non-crystalline hafnium zirconium aluminum oxynitride (Zr/(Hf+Zr+Al) = 0.2, Al/(Hf+Zr+Al) = 0.1, N/(N+O) = 0.2) by ML-r2SCAN+rVV10 (remark: a learned potential made the glass) -> E 156 GPa
NaGd2AgS2O2 [P4/nmm] by ML-r²SCAN -> hole mass 0.97 mₑ
monoclinic SnAuK [Cm] by ML-r²SCAN -> Drude plasma energy ħΩ_p 2.83 eV
R-3m Bi3Se4(0001) on Fm-3m TiC(100) by ML-r2SCAN+rVV10 (remark: this method failed a lab check) -> work of separation W<sub>sep</sub> 0.61 J/m²